Neural-network predictions for materials that may not exist (not simulated directly).

crystal; symmetry; functional; remark; result
Hf4N3H(10-10); P6_3/mmc, hexagonal; ML-PBEsol; -; electron work function 3.2 eV
largely disordered CuMg on amorphous Al2O3; -; ML-r²SCAN; "a learned potential made the glass; this method failed a lab check"; effective workfunction Φ_eff 3.5 eV
film of cubic HoRh(111) on orthorhombic Ag3Sn(001); -; ML-r2SCAN+rVV10; this method failed a lab check; work of separation 2.7 J m-2
ordered GeTe0.875S0.125; P-1, triclinic; ML-r²SCAN; -; optical dielectric constant calculated with r2SCAN 23